Values estimated by a neural network (not first-principles results).

ML-r2SCAN predicts that CaLa2Rh [P63/mmc] has a phonon-limited resistivity at 300 K of 70 μΩ cm. ML-r2SCAN gives Ta3GaN [Pm-3m] a phonon-limited resistivity at 300 K of 56 μΩ cm. ML-r2SCAN predicts that ReIr3Be16Al4 [P-43m] has a phonon-limited resistivity at 300 K of 28 μΩ cm. ML-r2SCAN predicts that HfNi₄Zn₈ intermetallic [I4/mmm] has a phonon-limited resistivity at 300 K of 21 μΩ cm. ML-PBEsol+SOC gives SiAgPd [P3̄] a phonon-limited resistivity at 300 K of 21 μΩ cm. ML-PBEsol+SOC gives Au₃Sn intermetallic [P1̄] a phonon-limited resistivity at 300 K of 18 μΩ cm. ML-PBEsol predicts that TiMoGa₄ intermetallic [F222] has a phonon-limited resistivity at 300 K of 32 μΩ cm. ML-PBEsol predicts that ScSbGa [P6₃mc] has a phonon-limited resistivity at 300 K of 37 μΩ cm. ML-r2SCAN predicts that TiCuAl₂ intermetallic [Cmcm] has a phonon-limited resistivity at 300 K of 25 μΩ cm. ML-PBEsol+SOC gives LaOsP₃ (lanthanum osmium phosphide) [I4mm] a phonon-limited resistivity at 300 K of 46 μΩ cm. ML-r2SCAN predicts that Zr4Ta2PN2 [I-4m2] has a phonon-limited resistivity at 300 K of 48 μΩ cm. ML-r2SCAN predicts that Li4Zn9N3 [R-3m] has a phonon-limited resistivity at 300 K of 19 μΩ cm. ML-r2SCAN gives Hf₈ZnBi₃N₂ (hafnium zinc bismuth nitride) [Fd3̄m] a phonon-limited resistivity at 300 K of 154 μΩ cm. ML-r2SCAN predicts that Sn6Ni5O [C2/m] has a phonon-limited resistivity at 300 K of 21 μΩ cm. ML-PBEsol+SOC gives Ce₁₄Al₄₉InPt₄ intermetallic [P6₃mc] a phonon-limited resistivity at 300 K of 88 μΩ cm. ML-PBEsol gives Cr₂TcSe₄ (chromium technetium selenide) [C2/m] a phonon-limited resistivity at 300 K of 149 μΩ cm. ML-PBEsol gives FeTi₄ intermetallic [I4/m] a phonon-limited resistivity at 300 K of 61 μΩ cm. ML-PBEsol+SOC predicts that SrIrGe₃ (strontium iridium germanide) [I4mm] has a phonon-limited resistivity at 300 K of 29 μΩ cm. ML-PBEsol+SOC gives Y₄ScIn₅ intermetallic [P4/mmm] a phonon-limited resistivity at 300 K of 34 μΩ cm. ML-PBEsol gives Ni13Ge3 [R-3m] a phonon-limited resistivity at 300 K of 20 μΩ cm. ML-PBEsol+SOC gives HfTi4C5 [I4/mmm] a phonon-limited resistivity at 300 K of 14 μΩ cm. ML-r2SCAN gives AgRu₂P₂ (silver ruthenium phosphide) [I4/mmm] a phonon-limited resistivity at 300 K of 16 μΩ cm. ML-r2SCAN predicts that Tb₆Ga₃Sn₇ intermetallic [P6̄] has a phonon-limited resistivity at 300 K of 30 μΩ cm. ML-r2SCAN gives LaRu₂Zr₂ intermetallic [I4/mmm] a phonon-limited resistivity at 300 K of 37 μΩ cm. ML-r2SCAN gives AgRu₆Au intermetallic [Pca2₁] a phonon-limited resistivity at 300 K of 20 μΩ cm. ML-r2SCAN predicts that HfNb₂O₅ (hafnium niobium oxide) [P2₁/c] has a phonon-limited resistivity at 300 K of 74 μΩ cm. ML-r2SCAN predicts that Cr₃O₄ (chromium oxide) [P6₃/m] has a phonon-limited resistivity at 300 K of 79 μΩ cm. ML-r2SCAN gives LaScPd₂Si₂ (lanthanum scandium palladium silicide) [P3̄m1] a phonon-limited resistivity at 300 K of 34 μΩ cm. ML-PBEsol predicts that PrRuGe (praseodymium ruthenium germanide) [P4/nmm] has a phonon-limited resistivity at 300 K of 56 μΩ cm. ML-r2SCAN predicts that VNiBC [P4/nmm] has a phonon-limited resistivity at 300 K of 29 μΩ cm. ML-r2SCAN predicts that Sc₂Zr₃N₄ (scandium zirconium nitride) [C2/m] has a phonon-limited resistivity at 300 K of 37 μΩ cm. ML-r2SCAN predicts that MnPd2Al2 [P4/nmm] has a phonon-limited resistivity at 300 K of 21 μΩ cm.